Properties predicted by machine learning (not calculations):

ML-r2SCAN+rVV10 predicts that Pnma LaRhO3(110) on R-3m Sb2Te3(0001) (remark: this method failed a lab check) has a separation work of 1.0 J/m^2.
ML-r2SCAN+rVV10 predicts that Zr2InN(0001) (P6_3/mmc)/Ti3AlC2(0001) (P6_3/mmc) (remark: this method failed a lab check) has a separation work of 4.4 J/m^2.
ML-r2SCAN+rVV10 predicts that YPtSb(110) (F-43m)/WSe2(0001) (P6_3/mmc) (remark: this method failed a lab check) has a separation work of 0.6 J/m^2.
ML-r2SCAN+rVV10 predicts that Fm-3m LuS(100) on P-4m2 Si3Ge(110) [diamond structure (100)] (remark: this method failed a lab check) has a separation work of 1.9 J/m^2.
ML-r2SCAN+rVV10 predicts that R3m BaTiO3(11-20) on R-3m Ba3P2O8(0001) (remark: this method failed a lab check) has a separation work of 0.6 J/m^2.
ML-r2SCAN+rVV10 predicts that Cr3C(001) (Pnma)/Zr(0001) (P6_3/mmc) (remark: this method failed a lab check) has a separation work of 4.8 J/m^2.
ML-r2SCAN+rVV10 predicts that PbTiO3(100) (P4mm)/Hf(0001) (P6_3/mmc), fit 2 (remark: this method failed a lab check) has a separation work of 3.2 J/m^2.
ML-r2SCAN+rVV10 predicts that RbNdO2(10-14) (R-3m)/Cu2ZnSnS4(001) (I-4) (remark: this method failed a lab check) has a separation work of 1.1 J/m^2.
ML-r2SCAN+rVV10 predicts that Nb(110) (Im-3m)/BaO(100) (Fm-3m) (remark: this method failed a lab check) has a separation work of 1.3 J/m^2.
ML-r2SCAN+rVV10 predicts that ZrN(100) (Fm-3m)/MoB2(10-14) (R-3m) (remark: this method failed a lab check) has a separation work of 2.6 J/m^2.
ML-r2SCAN+rVV10 predicts that Cr3C2(001) (Pnma)/CaF2(110) (Fm-3m) (remark: this method failed a lab check) has a separation work of 0.9 J/m^2.
ML-r2SCAN+rVV10 predicts that ThSe2(001) (Pnma)/Th3N4(0001) (R-3m) (remark: this method failed a lab check) has a separation work of 1.1 J/m^2.